Estimated by a model fitted to DFT

monoclinic HfO2, Lu_Hf-Hf_i | estimated HSE (remark: shallow levels aren't counted) | ε(+/0) − Ev 4.72 eV
zinc-blende SiC, In_C-N_i | ML-estimated HSE | complex binding energy ((In_C-N_i)^{+} formed from In_C^{0} + N_i^{+}, isolated defects minus complex) 1.04 eV